Estimated by a model fitted to DFT

Task: estimate the ML-HSE06 result for a nearest-neighbor pair of Pd at a C site and Al in place of one Si atom in 4H-SiC (remark: shallow levels aren't counted).
Answer: +3/+2 thermodynamic level (from VBM) 0.19 eV

Q: What does surrogate HSE06 give for an extra, interstitial manganese atom beside a Cu_i interstitial in monoclinic HfO2 (space group P21/c) (remark: shallow levels aren't counted)?
A: The +5/+4 thermodynamic level (from VBM) is 1.49 eV.

Task: estimate the surrogate HSE06 result for a nearest-neighbor pair of a V_Si vacancy and Ti in place of one Si atom in diamond cubic Si (space group Fd-3m) (remark: shallow levels aren't counted).
Answer: transition level above valence band (+1/0) 0.17 eV

Q: What does ML-predicted HSE06 give for interstitial Be paired with the N interstitial at nearest-neighbour distance in wurtzite GaN (remark: shallow levels aren't counted)?
A: The E(+3/+2) − E_VBM is 0.14 eV.

Q: What does estimated HSE06 give for Fe on Zr's site next to Sc on Zr's site in monoclinic ZrO2 (remark: shallow levels aren't counted)?
A: The (0/-1) level measured from the valence band maximum is 1.12 eV.

Q: What does ML-HSE06 give for Si on the Ga sublattice adjacent to Nb occupying one Ga site in β-Ga2O3 (space group C2/m) (remark: shallow levels aren't counted)?
A: The transition level above valence band (+2/+1) is 3.29 eV.

Q: What does ML-predicted HSE06 give for a substitutional B impurity adjacent to a substitutional vanadium impurity in Ge-I (remark: shallow levels aren't counted)?
A: The (0/2-) level relative to the valence band maximum is 0.68 eV.

Q: What does ML-estimated HSE06 give for substitutional Zn on the Ga site with the O interstitial as its nearest neighbour in InGaZnO4 (space group P2/m) (an ordered alloy) (remark: shallow levels aren't counted)?
A: The thermodynamic 0/-1 level above the valence band is 1.4 eV.